| formula | theory | remark | work of separation (WoS) [J m⁻²] |
|---|---|---|---|
| Ir (111)/CaMg2Sb2 (0001) interface | ML-r²SCAN+rVV10 | this method failed a lab check | 2.14 |